Machine-learning estimates, not calculations

When Pnma ThS2(011) on Fd-3m Ge(110) is calculated with ML-r2SCAN+rVV10, the work of separation is 1.1 J/m².
When Sr(111) bonded to PtSi(111) is calculated with ML-r2SCAN+rVV10 (remark: this method has passed no lab check, and failed one on pairs that react), the work of separation is 2.3 J/m².
When a film of C15 NdMg2(111) on L12 VIr3(111) is calculated with ML-r2SCAN+rVV10, the work of separation is 3.5 J/m².
We ran ML-r2SCAN+rVV10 on a film of hexagonal CuScO2(10-10) on hexagonal MoSe2(0001) and found that its work of separation is 0.4 J/m².
When a film of tetragonal Pd4S(110) on hexagonal ZrB2(11-20) is calculated with ML-r2SCAN+rVV10, the work of separation is 4.5 J/m².
We ran ML-r2SCAN+rVV10 on a film of orthorhombic AuSn4(010) on foordite SnNb2O6(001) (remark: this method failed a lab check: work of separation) and found that its work of separation is 0.4 J/m².
We ran ML-r2SCAN+rVV10 on a film of olivine-type BeAl2O4(100) on tetragonal ZnCN2(100) and found that its work of separation is 1.6 J/m².
We ran ML-r2SCAN+rVV10 on a film of orthorhombic ScAlN2(110) [wurtzite (10-10)] on rhombohedral ScAlCO(01-12) and found that its work of separation is 1.7 J/m².
We ran ML-r2SCAN+rVV10 on a film of CsCl-type ThTe(110) on orthorhombic Cu3Sn(100) and found that its work of separation is 1.7 J/m².
When a film of delafossite PtCoO2(0001) on hexagonal AuSn(0001) is calculated with ML-r2SCAN+rVV10, the work of separation is 3.8 J/m².
We ran ML-r2SCAN+rVV10 on a film of rhombohedral MgAl2Se4(0001) on cubic AlP(110) and found that its work of separation is 0.2 J/m².
We ran ML-r2SCAN+rVV10 on a film of fcc Cu(100) on rhombohedral TlBiTe2(10-14) (remark: this method failed a lab check: work of separation) and found that its work of separation is 1.5 J/m².
We ran ML-r2SCAN+rVV10 on a film of tetragonal W5Si3(100) on monoclinic ScTaO4(010) (remark: this method failed a lab check: work of separation) and found that its work of separation is 1.6 J/m².
We ran ML-r2SCAN+rVV10 on a film of orthorhombic CuTe(001) on cubic TiNiSn(100) (remark: this method failed a lab check: work of separation) and found that its work of separation is 1.4 J/m².
When Pnnm FeP2(101) on Pbca PdSe2(001) is calculated with ML-r2SCAN+rVV10, the work of separation is 1.4 J/m².
When a film of rock-salt NdS(100) on orthorhombic Sb2Se3(101) is calculated with ML-r2SCAN+rVV10 (remark: this method failed a lab check: work of separation), the work of separation is 0.9 J/m².
When Cmcm ZrSi(001) on P63/mmc WSe2(0001) is calculated with ML-r2SCAN+rVV10 (remark: this method failed a lab check: work of separation), the work of separation is 0.6 J/m².
When P42/mmc PtS(100) on I4/mmm Ba2ZnN2(101) is calculated with ML-r2SCAN+rVV10, the work of separation is 1.8 J/m².
When a film of tetragonal CuGaS2(110) on marcasite-type OsSb2(110) is calculated with ML-r2SCAN+rVV10, the work of separation is 0.7 J/m².
When a film of trigonal CaO2H2(0001) on hexagonal MoTe2(0001) is calculated with ML-r2SCAN+rVV10, the work of separation is 0.3 J/m².
We ran ML-r2SCAN+rVV10 on a film of α-Cr2O3(10-11) on orthorhombic SrHfO3(001) and found that its work of separation is 1.9 J/m².
When Pm-3m YZn(100) on Pm-3m PbTiO3(100) is calculated with ML-r2SCAN+rVV10 (remark: this method failed a lab check: work of separation), the work of separation is 3 J/m².
We ran ML-r2SCAN+rVV10 on a film of α-Ga(001) on cubic NaF(100) (remark: this method failed a lab check: work of separation) and found that its work of separation is 0.3 J/m².
When a film of cubic ErSb(100) on hexagonal WN(0001) is calculated with ML-r2SCAN+rVV10, the work of separation is 3 J/m².
We ran ML-r2SCAN+rVV10 on a film of hexagonal Ta5N6(0001) on cubic K2Se(111) (remark: this method failed a lab check: work of separation) and found that its work of separation is 1.9 J/m².
When Pnnm CrB4(001) on Fm-3m DyH2(111) is calculated with ML-r2SCAN+rVV10, the work of separation is 2.7 J/m².
When a film of tetragonal Ba2PbO4(110) on c-BN(110) is calculated with ML-r2SCAN+rVV10, the work of separation is 1.8 J/m².
We ran ML-r2SCAN+rVV10 on a film of β-BeO2H2(001) on cubic SnF3(100) and found that its work of separation is 0.9 J/m².
When a film of tetragonal NbPd3(001) on TiSi2(111) [Fddd] is calculated with ML-r2SCAN+rVV10, the work of separation is 3.8 J/m².
We ran ML-r2SCAN+rVV10 on a film of hexagonal Hf5Si3(10-10) on cubic MgAl2O4(110) (remark: this method failed a lab check: work of separation) and found that its work of separation is 2.2 J/m².
We ran ML-r2SCAN+rVV10 on P6/mmm NbB2(10-11) on Pm-3m Na3OCl(110) (remark: this method failed a lab check: work of separation) and found that its work of separation is 1 J/m².
When a film of orthorhombic Nb3B4(101) on bcc V(110) is calculated with ML-r2SCAN+rVV10, the work of separation is 5.1 J/m².